Estimates, from a fitted model

Columns: ML-estimated electrical resistivity ρ [μΩ cm]; ML-estimated bulk modulus B [GPa]; ML-estimated Young's modulus [GPa]
SrSc2 = 63 31.4 40.0
YV$_{3}$BRh = 90 165 191
Fe0.94Co0.06Sn = 190 85 133
PbAu$_{2}$Ca = 29 69 50
Er2In2Pd = 61 78 94
Ga$_{6}$Zr$_{7}$Cr$_{2}$Ti$_{4}$ = 100 121 168
GaHgTb = 80 82 125
Mg0.98As0.02 (P63/mmc) = 8 35.8 48.2
Rh$_{1.08}$Ge$_{0.4}$Si$_{0.6}$ = 100 187 217
NbYSb$_{3}$ = 90 88 104
SrFe2As0.62P1.38 = 140 75 126
Ce3In0.3Y0.7O0.87 = 90 57 80